A fitted model's guesses for known or invented materials (not simulated directly):

AlAtBr6 (No. 4), point defect H_i; an ML model of the study of a defect (r2SCAN+rVV10, against HSE06's band edges) (remark: further charges may be stable); defect formation energy E_f (EF at midgap, most favorable chemical potentials) 1.16 eV
BiAlTeO6 (No. 163), point defect V_Bi, at the defect's most favorable μ limit; ML-r2SCAN with HSE06 band edges (remark: further charges may be stable); defect formation energy E^f for a mid-gap Fermi level 2.60 eV
Sr3GeO (No. 62), point defect La_Sr, at the defect's most favorable μ limit; ML-r2SCAN+rVV10 with HSE06 band edges (remark: further charges may be stable); defect formation energy E^f for a mid-gap Fermi level 0.13 eV
Gd12SnO20 (No. 197), point defect Li_i; an ML model of the study of a defect (r2SCAN, against HSE06's band edges) (remark: further charges may be stable); defect formation energy E_f (EF at midgap, most favorable chemical potentials) 0.37 eV
silicon diiodide (SiI2) (No. 176), point defect H_i; an ML model of the study of a defect (r2SCAN+rVV10, against HSE06's band edges) (remark: further charges may be stable); defect formation energy E_f (EF at midgap, most favorable chemical potentials) 1.57 eV
Ca3BeIn2SnAs6 (No. 15), point defect In_Ca, at the defect's most favorable μ limit; ML-r2SCAN+rVV10 with HSE06 band edges (remark: further charges may be stable); defect formation energy E^f for a mid-gap Fermi level 0.94 eV
bismuth oxyfluoride (BiOF) (No. 129), point defect F_O, at the defect's most favorable μ limit; ML-r2SCAN+rVV10 with HSE06 band edges (remark: further charges may be stable); defect formation energy E^f for a mid-gap Fermi level -0.42 eV
tellurium dioxide (TeO2) (No. 61), point defect Br_Te, at the defect's most favorable μ limit; ML-r2SCAN+rVV10 with HSE06 band edges (remark: further charges may be stable); defect formation energy E^f for a mid-gap Fermi level 2.32 eV
Ba2NF (No. 227), point defect La_Ba, at the defect's most favorable μ limit; ML-r2SCAN with HSE06 band edges (remark: further charges may be stable); defect formation energy E^f for a mid-gap Fermi level -0.51 eV
SrZnS2 (No. 29), point defect Se_S, at the defect's most favorable μ limit; ML-r2SCAN+rVV10 with HSE06 band edges (remark: further charges may be stable); defect formation energy E^f for a mid-gap Fermi level 0.27 eV
NaB3 (No. 127), point defect Mg_Na; an ML model of the study of a defect (r2SCAN, against HSE06's band edges) (remark: further charges may be stable); defect formation energy E_f (EF at midgap, most favorable chemical potentials) 1.07 eV
Ba3ScRhO6 (R-3c), Si on Ba's site, in the growth that favours it most; ML-r2SCAN with HSE06 band edges (remark: further charges may be stable); defect formation energy E^f for a mid-gap Fermi level 4.51 eV
Cd3ZnSe4 (P-43m), F on Se's site, in the growth that favours it most; ML-r2SCAN+rVV10 with HSE06 band edges (remark: further charges may be stable); defect formation energy E^f for a mid-gap Fermi level 0.78 eV
ordered Ge0.125Si0.875O2 (No. 152), point defect H_i; an ML model of the study of a defect (r2SCAN, against HSE06's band edges) (remark: further charges may be stable); defect formation energy E_f (EF at midgap, most favorable chemical potentials) 1.44 eV
KAgAs4 (No. 19), point defect V_K, at the defect's most favorable μ limit; ML-r2SCAN+rVV10 with HSE06 band edges (remark: further charges may be stable); defect formation energy E^f for a mid-gap Fermi level 0.40 eV
HgAl4As4Se (No. 38), point defect Se_As, at the defect's most favorable μ limit; ML-r2SCAN with HSE06 band edges (remark: further charges may be stable); defect formation energy E^f for a mid-gap Fermi level 0.45 eV